| crystal | space group | functional | remark | result |
|---|---|---|---|---|
| bilayer of BaPSe3 | - | ML-r²SCAN+rVV10 | this method failed a lab check | work of adhesion (W_ad) 0.252 J m-2 |
| MnPd3Ga intermetallic | C2/c, monoclinic | ML-r2SCAN | - | shear modulus 43.3 GPa |